Estimates, from a fitted model

Table. ML-estimated Young modulus [GPa].
HfNiSb (hafnium nickel antimonide): 159
BrBMo: 94
BaCu₃Ti₄O₁₂ (barium copper titanium oxide): 235
LaHS₂: 59
Gd-Tb-Ni compound Gd₁.₃₈Tb₀.₆₂Ni₇ (P6₃/mmc, No. 194): 155
Cr13Zn126: 103
TiB₁.₉₅₀₃Te₀.₀₁₉₇: 563
CdGa₄Se₇ (cadmium gallium selenide): 56
Ta₄C₂S₄N₇: 74
Mg2.99Y0.01Sb1.76Bi0.24: 39.6
CsTaTe₀.₉Mo₀.₁O₆ (Fd3̄m, No. 227): 154
TmTeO₄Cl: 75
Al0.8Ni6.32Ru0.0176W0.8624: 245
Hf₀.₆Eu₀.₄O₁.₉₂₆ (hafnium europium oxide): 223
Fe-Co compound FeCo₂: 195
Ti₀.₈₆Hf₀.₁₄N (titanium hafnium nitride): 451
Fe2SiW: 303
Mg₃CrN₄ (magnesium chromium nitride) (Pmn2₁, No. 31): 157
LaTiV: 54
Al₀.₆P₀.₄ (aluminum phosphide): 108
BMo2S: 274
CCe₂Fe₂Si₂: 156
Gd₂CrSe₆ (gadolinium chromium selenide): 64
Mo0.28Zr0.6624Hf0.0276Fe0.03C: 398
Rh-Ir compound Rh₀.₄Ir₀.₆: 471
Nb₀.₇Hf₀.₃C₀.₉₄ (niobium hafnium carbide): 477
Hf2.35Gd0.65: 111
Mn-Ni-Ir compound Mn₅Ni₄Ir: 188
Hf2Mg8C9N: 179
TiPd12: 158
Ba₂TmNbO₆ (barium thulium niobium oxide): 218
La₃TaS₇ (lanthanum tantalum sulfide): 84